A fitted model's guesses for materials that may not exist (not simulated directly).

ML-DFT-r2SCAN predicts that the (111) surface of Ni2Rb3Se4 [C2] has an ionization energy of 3.4 eV.
an ML model of the study of adsorption in HSE06 (starting from r2SCAN's structures) gives the (31-1) surface of Zn5Pd2 [C2/m] a CO adsorption energy (HSE06) of -0.6 eV.
ML-DFT-HSE06 predicts that the (102) surface of MoSiO5 [Pnma] (from the bulk band edges) has an ionization energy of 9.9 eV.
ML-DFT-r2SCAN predicts that the (001) surface of Sc4SiO8 [C2/c] has an ionization energy of 6.8 eV.
ML-DFT-r2SCAN gives BeSiAsP [Cc] a high-frequency dielectric constant ε∞ (r2SCAN) of 9.
an ML model of the study of a defect (r2SCAN+rVV10, against HSE06's band edges) gives the hydrogen interstitial in Ge2As2Se5 [P-3m1] (remark: further charges may be stable) a defect formation enthalpy at mid-gap EF under the growth conditions most favourable to the defect of 1.1 eV.
ML-r2SCAN+rVV10 gives C12H13Cl3N4O [P-1] an effective mass of electrons of 6 m_0.
ML-r2SCAN+rVV10 with HSE06 band edges gives the hydrogen interstitial in HfS3 [P2_1/m] (remark: further charges may be stable) a donor level (+/0) above Ev of 1.4 eV.
ML-r2SCAN+rVV10 gives an Ir (111)/ζ-Fe2N-structured W2C (101) stack (remark: this method failed a lab check) an ideal work of separation of 4.6 J/m^2.
ML-r2SCAN+D3 gives Si0.42S0.21Te0.19Sb0.18 glass (remark: a learned potential made the glass) a formation energy per atom (ΔEf) of -0.1 eV per atom.
ML-DFT-r2SCAN gives Na3Zn3Mo4Hf2 [C2/c] a heat of formation of 0.0 eV per atom.
ML-r2SCAN+rVV10 with HSE06 band edges predicts that SrF2 (110) [Fm-3m] grown on BaMg2Sb2 (10-11) [P-3m1] has a VBM of the film relative to the substrate of -6.4 eV.
ML-GW (G0W0@HSE06) predicts that Ho2O2S [I4/mmm] (remark: 4f levels left out) has a predicted E_gap of 4.7 eV.
ML-DFT-r2SCAN gives the (001) surface of AgCaAs [P4/nmm] an ionization energy of 2.7 eV.
ML-r2SCAN, from the Fermi surface gives InAu2Cu3 [Pmmm] an average plasma frequency of 7.7 eV.
ML-r2SCAN+rVV10 gives the (110) surface of MgSiAsP [Cc] an ionization energy of 5.5 eV.
ML-DFT-r2SCAN predicts that Ga in dilute solid solution in Ca [I4/mmm] has a solution enthalpy referenced to the pure solute element of -0.5 eV.
ML-r2SCAN with HSE06 band edges predicts that 3C-SiC (110) contacted by TiRh3 (remark: this method failed a lab check) has an electron injection barrier of 0.7 eV.
ML-DD-RSH-CAM predicts that titanium at the tantalum position in alumotantite (TaAlO4) (remark: further charges may be stable) has an acceptor level (0/-) above Ev of 1.7 eV.
ML-r2SCAN+rVV10 with HSE06 band edges predicts that aluminum at the germanium position in GeSe [Pnma] (remark: further charges may be stable) has an acceptor level (0/-) above Ev of 0.8 eV.
ML-DFT-r2SCAN gives Cu2CaGeTe3S [Cm] (temperature: 300) a mean κ_lat at 300 K with no phonon–isotope scattering (r2SCAN phonon BTE) of 1.5 W m-1 K-1.
ML-DFT-PBEsol gives the (311) surface of Cr3Ti3O [Fd-3m] a work function Φ of 3.8 eV.
ML-RPBE predicts that the (010) surface of HfRu3Ge2 [Cmmm] has an E_ads of CO (RPBE) of -1.6 eV.
ML-DFT-r2SCAN gives Rh8MnHf3 [R3m] a free-carrier plasma frequency of 3.4 eV.